Estimates, from a fitted model

For each compound: ML-estimated atomic volume Ω [Å³]; ML-estimated Young's modulus [GPa]
SnSe₃O₈, 14.6, 48
CuS₃I, 25, 30
NaSrB5O9 [P21/c], 11.2, 67
RbAsGe2Se6, 28, 28
Ti₃N₂O₃, 11.0, 270
Ba3ZnPtO6, 15.5, 120
As9Na8Se, 25, 35
K₂NaTe₂P₃O₁₃, 14.6, 57